Compound & Space group & System & Theory & E$_{surf}$ [J m⁻²] \\
\hline
Pd$_3$Al & Cmcm & (130) face & ML-r2SCAN & 1.6 \\